Estimates, from a fitted model

Columns: ML-estimated band gap [electronvolts]; ML-estimated Debye characteristic temperature [kelvin]; ML-estimated linear coefficient of thermal expansion [10⁻⁶/K]; ML-estimated formation enthalpy [eV per atom]; ML-estimated rigidity modulus [GPa]
KO1.7S0.3 (Immm) | 4.7, 280, 31.8, -1.9, 12.5
KBiTe2P8S20 | 2.1, 200, 18.7, -0.37, 9.5
Ce3Sb4Pt3 | 0.17, 240, 12.7, -1.2, 45.0
Ti0.8Cu0.2O2 | 1.9, 610, 8.1, -2.9, 74
Zn5FeO6 (C2/m) | 3.2, 420, 6.0, -1.8, 44.1
Cs3TaMo3O13 | 3.3, 230, 21.1, -2.3, 17.5
TmCd3OF7 | 5.6, 300, 17.1, -2.9, 32.1
ZnTi0.3Si0.7As2 | 1.0, 320, 6.7, -0.34, 34.9
BaZn2N2 | 1.4, 360, 12.1, -0.46, 54
AuGaBr4 | 3.2, 110, 23.1, -0.73, 6.4
MgCu2SnTe4 | 0.9, 200, 8.4, -0.39, 17.7
O0.5Sb0.5 | 2.0, 250, 17.0, -1.2, 24.8
K2Ce(AsO4)2 | 2.7, 320, 15.4, -2.3, 24.2
Cu8Si0.02Ge0.98S6 | 1.4, 290, 13.5, -0.30, 29.7
Lu0.2Bi3.8Pb7Se13 | 0.29, 170, 16.7, -0.45, 21.7
EuCs3Fe4O12 (Im-3) | 0.64, 330, 16.2, -1.8, 37.4
Ca3Cu1.9Co0.1Cl2O4 | 1.5, 380, 17.1, -2.3, 41.2
Ca3Cu2Br0.2Cl1.8O4 | 1.4, 380, 17.3, -2.3, 41.1
Sr3MnCuSe6 | 1.3, 220, 14.6, -1.4, 22.8
Na3Cu4Se4 | 1.4, 230, 30.0, -0.65, 17.8
Sr2CoCu3O6 | 1.0, 340, 13.1, -1.7, 43.2
CsGdSe2 | 3.1, 190, 16.2, -2.0, 21.7
Zn0.24Hg0.76Te | 0.17, 150, 5.6, -0.24, 16.2
MnCuBi2O6 | 1.4, 310, 10.2, -1.4, 43.6
Er0.2In0.8AsS4 | 2.5, 200, 13.4, -0.45, 11.4
In0.1Ga0.98As0.02P0.9 | 2.1, 410, 5.6, -0.48, 49.2
NaSb(PSe3)2 | 1.9, 170, 18.1, -0.39, 10.1
KNdSnSe4 (P2_1) | 2.0, 170, 18.0, -1.3, 12.2
ZnHg3Se2Br4 | 2.2, 120, 26.0, -0.65, 9.2
Ba0.5Sr1.5ZnMoO6 | 2.7, 390, 11.8, -2.6, 56
Al0.95Ga0.05NaS2 | 4.2, 310, 18.4, -1.5, 14.5
BaCd2As1.5P0.5 | 0.73, 240, 14.0, -0.74, 30.9